Estimated by a model fitted to DFT

AlTi4N3(0001)/FePt(001) interface
functional: ML-estimated r²SCAN+rVV10
work of separation: 5.42 J/m²

R-3m RbErS2(10-14) on P63/mmc AgAlO2(10-10)
functional: ML-estimated r²SCAN+rVV10
work of separation: 0.74 J/m²

Au2O3(010)/Nb2O5(100) interface
functional: ML-estimated r²SCAN+rVV10
work of separation: 1.48 J/m²

P-3m1 BaMg2Bi2(10-11) on P212121 KAs(001)
functional: ML-estimated r²SCAN+rVV10
work of separation: 0.39 J/m²

Mo3B2(100)/LuNiSb(110) interface
functional: ML-estimated r²SCAN+rVV10
remark: this method failed a lab check: work of separation
work of separation: 3.37 J/m²

Ca(111) on Pd2Si(0001) (Fe2P structure)
functional: ML-estimated r²SCAN+rVV10
remark: this method has passed no lab check, and failed one on pairs that react
work of separation: 2.25 J/m²

Ta(110)/SrCaSi(100) interface
functional: ML-estimated r²SCAN+rVV10
remark: this method failed a lab check: work of separation
work of separation: 1.41 J/m²

PtSe2(0001)/TiSb2(110) interface
functional: ML-estimated r²SCAN+rVV10
work of separation: 0.7 J/m²